# Values estimated by a neural network (not simulated directly)

| crystal | space group | system | theory | remark | E$_{vac}$ − E$_{VBM}$ [eV] |
|---|---|---|---|---|---|
| trigonal SrZn$_{2}$As$_{2}$ (10-11) | P-3m1 | from the bulk band edges | ML-HSE06 | - | 3.86 |
| rhombohedral HfSe$_{2}$ (hafnium diselenide) | R-3m | (0001) slab, from the bulk band edges | ML-HSE06 | - | 6.06 |
| tetragonal AgBiI$_{4}$ (silver bismuth tetraiodide) | P4/mmm | (001) slab, from the bulk band edges | ML-HSE06 | - | 6.15 |
| orthorhombic Tl$_{2}$Ca$_{3}$O$_{6}$ (110) | Pbam | from the bulk band edges | ML-HSE06 | - | 5.29 |
| ScV(PO4)2 | C2/m | (11-1) surface, from the bulk band edges | ML-HSE06 | - | 8.17 |
| cubic BaMo$_{2}$O$_{7}$ (barium dimolybdate) | Pa-3 | (511) slab, from the bulk band edges | ML-HSE06 | - | 9.17 |
| monoclinic AgAlCl$_{4}$ (silver tetrachloroaluminate) | P2$_{1}$/c | (010) slab, from the bulk band edges | ML-HSE06 | - | 8.10 |
| Al2Ge2O5 | P21/c | (001) surface, from the bulk band edges | ML-r2SCAN | - | 5.84 |
| tetragonal InPaO$_{4}$ (101) | I4$_{1}$/amd | from the bulk band edges | ML-HSE06 | - | 7.39 |
| CuTi(VO4)2 | P213 | (100) surface, from the bulk band edges | ML-HSE06 | - | 9.16 |
| GdAsO3 | Pnma | (001) surface, from the bulk band edges | ML-HSE06 | - | 6.09 |
| orthorhombic HgZn$_{4}$Se$_{4}$S (011) | Imm2 | from the bulk band edges | ML-r2SCAN | - | 5.89 |
| monoclinic Zn$_{2}$Sb$_{2}$O$_{7}$ (010) | C2/m | from the bulk band edges | ML-r2SCAN | - | 7.38 |
| triclinic Nb$_{2}$MnO$_{6}$ (01-1) | P-1 | from the bulk band edges | ML-HSE06 | - | 7.20 |
| tetragonal BaWO$_{4}$ (barium tungstate) | I4$_{1}$/a | (112) slab, from the bulk band edges | ML-r2SCAN | - | 7.53 |
| Sr(PF6)F | P-1 | (01-1) surface, from the bulk band edges | ML-HSE06 | - | 10.46 |
| orthorhombic SrY$_{3}$ThInTe$_{8}$ (110) | Pnc2 | from the bulk band edges | ML-HSE06 | - | 4.79 |
| triclinic ordered Hf$_{0.9375}$Zr$_{0.0625}$O$_{2}$ (-121) | P1 | from the bulk band edges | ML-r2SCAN | - | 6.92 |
| orthorhombic Zn$_{2}$SiO$_{4}$ (zinc silicate) | Pnma | (001) slab, from the bulk band edges | ML-HSE06 | - | 8.55 |
| Nd2O2S | I4/mmm | (103) surface, from the bulk band edges | ML-HSE06 | 4f levels left out | 5.22 |
| rhombohedral KCd(NO$_{2}$)$_{3}$ (0001) | R3 | from the bulk band edges | ML-HSE06 | - | 6.15 |
| KYCa(CN)6 | P-31c | (10-11) surface, from the bulk band edges | ML-r2SCAN | - | 7.26 |
| cubic ZrPdSn (110) | F-43m | from the bulk band edges | ML-HSE06 | - | 4.48 |
| monoclinic Ca$_{3}$Ge$_{2}$As$_{4}$ (10-1) | P2$_{1}$/c | from the bulk band edges | ML-r2SCAN+rVV10 | - | 4.27 |